ML estimates for materials that may not exist (not simulated directly):

Calculations on BAsO4(100) on a CuGaSe2(110) substrate, coincidence cell 2 with ML-r²SCAN+rVV10 (remark: this method failed a lab check) yield a work of separation of 0.3 J m⁻².

With ML-r²SCAN+rVV10, we obtain for ZnTe(110) on a ZnPtF6(0001) substrate (remark: this method failed a lab check) a work of separation of 0.7 J m⁻².